Throughout this document, values are a machine-learned model's estimates of what the named functional would produce, not calculations or measurements. Some random noise has been added.

The surrogate r2SCAN data give the segregation energy per dopant atom for an extra N atom between lattice sites sitting between the amorphous SiO2 film and the Ge(001) surface (remark: an idealized interface; a learned potential made the glass) as about -0.9 eV.
For the interface segregation energy (lowest-energy interface site minus semiconductor bulk site) of a substitutional Ga atom at the Sn/Si(001) interface (remark: an idealized interface), surrogate r2SCAN yields -0.80 eV.
For interstitial Sc at the Si(001) face beneath a layer of amorphous Y0.8Al0.2O1.5 (remark: an idealized interface; a learned potential made the glass), the segregation energy per atom (most stable interface position minus a position inside the semiconductor) expected from surrogate r2SCAN is -3.6 eV.
Estimated dopant segregation energy (positive if the dopant prefers the semiconductor interior to every interface site) for one Zr atom in an interstitial position at the interface of Si(001) with an overlayer of BeAu (relaxed from COD 1510595) (remark: an idealized interface) (surrogate r2SCAN): -2.5 eV.
Q: What is the surrogate r2SCAN segregation energy (best interface site versus semiconductor bulk, negative values favour pile-up) for Ga on a host lattice site in the interfacial region of Ir2Si/Si(111) (remark: an idealized interface)? A: -0.37 eV.
Entry for a single In atom replacing Si in the interfacial region of NbSi2/SiGe(001) (remark: an idealized interface): surrogate r2SCAN energy of segregation (dopant at the optimal interface site minus dopant in the semiconductor) = about -0.5 eV.
The surrogate r2SCAN number for the interface segregation energy (referenced to the dopant inside the semiconductor, negative if the best interface site attracts it) of Zn occupying one Si site at the junction of ScIn3 and Si(001) (remark: an idealized interface) is about -2.0 eV.
Evaluating the dopant segregation energy (positive if the dopant prefers the semiconductor interior to every interface site) for Ga at a site normally held by Si at the Si(001) face beneath a layer of HfGe2 (remark: an idealized interface) with surrogate r2SCAN gives -0.8 eV.
